According to ML-DFT (r2SCAN), Cu₈Ge₂Si (Immm, No. 71) has a CIE L* of 76.
At the ML-r2SCAN+SOC level, Ba₅Ca₁₁Si₄Sn₄ (P1̄, No. 2) shows an electronic band gap at the r2SCAN+SOC level of 0.5 eV.
At the ML-r2SCAN+rVV10 level, Fe(110) on RhSi(001) (FeSi structure) shows a separation between the metal and substrate slabs of 1.9 Å.
At the ML-DFT (r2SCAN) level, Hf₃Ag₅ (P4/mmm, No. 123) shows a lowest bare plasma energy over all polarisations of 3.1 eV.
According to ML-r2SCAN+rVV10, Mn₆Nb₃Zn₆F₅₆ (P1̄, No. 2) has a C66 of 20 GPa.
At the ML-r2SCAN+rVV10 level, Li (110) in contact with WSi₂ (110) (molybdenum disilicide structure) shows a separation between the metal and substrate slabs of 2.2 Å.
At the ML-DFT (r2SCAN) level, Cu4ZrGa (P4/mmm) shows a C11 of 163 GPa.
At the ML-DFT (r2SCAN) level, Ti5Ga2C3 (R-3m) shows a lowest bare plasma energy over all polarisations of 1.6 eV.
According to ML-r2SCAN+rVV10 with HSE06 band edges, the Ag (111) (Fm3̄m)/AgCu₂PS₄ (110) (Pmn2₁) interface (remark: this method failed a lab check) has a hole barrier height of 1.2 eV.
At the ML-r2SCAN+rVV10 with HSE06 band edges level, interstitial sulfur in Zn₄CrCd₃InS₁₀ (P2₁/m, No. 11) (remark: further charges may be stable) shows an E_CBM - E(1+/0) of 1.8 eV.
At the ML-r2SCAN+rVV10 level, BiAgSe₂ (Pnma, No. 62) shows an E of 37 GPa.
According to ML-DFT (r2SCAN), Hf₂V₂Ga₄Si₅C (Pmma, No. 51) has an Im ε_inter at ħω = 5 eV of 15.